AlAs0.625P0.375/InP on InP(001) by ML-HSE06 with spin–orbit coupling (remark: this method failed a lab check) -> band offset VBM(AlAs0.625P0.375) − VBM(InP) 0.02 eV